compound & symmetry & functional & optical refractive index \\
\hline
Y$_{2}$OF$_{4}$ & R-3m & ML-HSE & 1.661 \\
V$_{2}$O$_{5}$ (vanadium oxide) & I-42m & ML-GGA-PBEsol & 2.40 \\
WTi(PO$_{4}$)$_{2}$F$_{2}$ & P-1 & ML-HSE & 1.82 \\
AgGaSiTe$_{4}$ & I-4 & ML-HSE & 2.95 \\
Hf$_{3}$Mg$_{4}$GeSe$_{8}$S$_{4}$ & Pm & ML-HSE & 2.51 \\
FrFe$_{2}$Cl$_{7}$ (francium iron chloride) & Aea2 & ML-HSE & 1.73 \\
Sm$_{6}$WO$_{12}$ (samarium tungsten oxide) & R-3 & ML-HSE06, of the electrons alone, at long wavelengths & 2.02 \\
SrAl$_{2}$(PO$_{4}$)$_{2}$F$_{2}$ & P2$_{1}$2$_{1}$2$_{1}$ & ML-r²SCAN & 1.603 \\
Sr3Mg2O2N2 & R-3m & ML-HSE06, of the electrons alone, at long wavelengths & 2.07 \\
SrSnTeO$_{6}$ & P-31c & ML-HSE & 1.77 \\
Sr$_{3}$CrSnGeO$_{9}$ & I4/m & ML-HSE & 2.13 \\
ZnAl2S4 & I-4 & ML-r2SCANh, of the electrons alone, at long wavelengths & 2.15 \\
Sr$_{2}$NF & R-3m & ML-HSE & 2.00 \\
MnCd$_{2}$In$_{2}$Se$_{2}$S$_{4}$ & I-42m & ML-r2SCAN and r2SCAN+rVV10 & 2.43 \\
SrS$_{2}$O$_{7}$ & P-1 & ML-r²SCAN & 1.445 \\
C$_{22}$H$_{46}$N$_{6}$S$_{2}$ & P-1 & ML-r²SCAN & 1.629 \\
Cd4OSe3 & P-43m & ML-HSE & 2.48 \\
PbZr$_{2}$GeO$_{8}$ & I-42m & ML-r²SCAN & 2.29 \\
Be$_{2}$SbN$_{3}$ & Pca2$_{1}$ & ML-r²SCAN & 2.39 \\
Be3CdO4 & Cmmm & ML-r2SCANh, of the electrons alone, at long wavelengths & 1.87 \\
Cs2C3Se3N3H & Cmcm & ML-r²SCAN & 1.81 \\
MgAl$_{4}$O$_{7}$ (magnesium aluminum oxide) & Pmn2$_{1}$ & ML-HSE & 1.542 \\
K$_{2}$NpBr$_{6}$ (potassium neptunium bromide) & P-31m & ML-HSE & 1.70 \\
RbRuTeO$_{6}$ & P312 & ML-HSE & 1.97 \\
Sr$_{5}$Nb$_{2}$O$_{10}$ (strontium niobium oxide) & Cmc2$_{1}$ & ML-r2SCANh, of the electrons alone, at long wavelengths & 1.92 \\
MgWO$_{4}$ (magnesium tungsten oxide) & P2/c & ML-r2SCAN and PBEsol & 2.11 \\
HfSiSn$_{2}$F$_{12}$ & C2/c & ML-HSE & 1.578 \\
Al4S8SeTe & P21/m, No. 11 & ML-HSE & 2.51 \\
LiCu$_{2}$ScB$_{2}$S$_{6}$ & P6$_{3}$/m & ML-HSE06, of the electrons alone, at long wavelengths & 2.31 \\
LaMn(SO$_{3}$)$_{2}$F & P-1 & ML-HSE & 1.70 \\
Ca$_{2}$SnS$_{4}$ (calcium tin sulfide) & Ama2 & ML-r2SCAN and r2SCAN+rVV10 & 2.26 \\
GaSnSbO$_{6}$ & P-31c & ML-HSE & 2.00 \\